Wherever a method is named below, the value is a machine-learned estimate of what it would give, not a calculation or measurement. Some random noise has been added.

The table lists the ML-HSE06 trap binding energy (last interstitial only, all species neutral, positive if trapped) for the W interstitial attached to a dopant-vacancy complex of composition In4V in silicon as 1.5 eV.
As for a vacant site bordered by four Si in substitutional positions in Ge, the vacancy-dopant cluster binding energy (amount by which the neutral cluster lies below all its isolated neutral parts) with ML-HSE06 comes out at 0.6 eV.
Turning to the first-neighbour pair formed by substitutional Be on the Si site and Au at a site normally held by Si in SiGe, the ML-HSE06 complex binding energy (sum of the two neutral formation energies minus that of the neutral pair) amounts to about 0.34 eV.
The ML-HSE06 binding energy (cost of moving the two defects far apart, all species neutral) for a complex of the Si_Ge substitutional defect and the Fe interstitial at nearest-neighbour separation in germanium is 0.31 eV.
Method: ML-HSE06; property: binding energy (energy released when two neutral defects form a neutral pair); structure: the Cr_i defect next to substitutional Pt on the Ge site in germanium; value: about 1.4 eV.
ML-HSE06 predicts the sequential binding energy (energy with which the preformed neutral cluster holds one further neutral interstitial) for the defect in Si made by adding the Li_i defect to the vacancy-centred CV cluster to be about 2.4 eV.
Note that the ML-HSE06 attachment energy (one extra neutral interstitial joining a neutral cluster, positive if bound) for a vacancy with three Be on neighbouring lattice sites in Ge with an extra C atom between lattice sites attached is 4.3 eV.
With the ML-HSE06 functional, the pair dissociation energy (energy needed to split the neutral pair into isolated neutral defects) for Mn at a site normally held by Si as a nearest neighbour of the Ru-on-Si substitution in silicon works out to about 1.5 eV.
ML-HSE06 puts the incremental binding energy (separate cluster and interstitial minus the combined complex, all neutral) for the Hf_i defect bound to a cluster of two P substituted next to a vacancy in germanium at 3.8 eV.
